Estimates, from a fitted model

Columns: ML-estimated Debye temperature [kelvin]; ML-estimated formation enthalpy [eV per atom]; ML-estimated average atomic volume [Å³]; ML-estimated room-temperature thermal conductivity [W/(m K)]; ML-estimated melting point [K]
trigonal Lu2O2TiN2 [P-3m1, trigonal]: 410 -2.7 12.43 3.55 2149
GaNa3As2: 250 -0.54 24.1 1.67 999
Mo3B: 550 -0.26 12.90 38.6 2480
SbTe3: 150 -0.08 32.6 6.2 734
Cu0.33Pd0.67: 290 -0.08 13.86 88 1483
Rh2InMn: 290 -0.50 15.24 28.2 1726
Pt2Bi2Sr: 140 -0.62 24.5 14.6 1293
RuAs3: 390 -0.35 18.08 9.7 1416
tetragonal ZrCeSi3 [I4mm, tetragonal]: 390 -0.8 19.39 9.8 1938
YSnIr2: 260 -0.68 18.30 22.0 2056
PtInSe2: 180 -0.49 22.8 3.05 1219
Sr12Mg2W: 150 0.03 47.3 0.85 912
GdB2Rh2N: 380 -0.8 12.19 15.0 1947
LuGa4Co: 330 -0.47 16.43 27.3 1214
NiHfSi: 440 -0.9 14.60 7.5 2106
Zr2HfBaK2O8: 450 -3.4 15.19 2.27 2193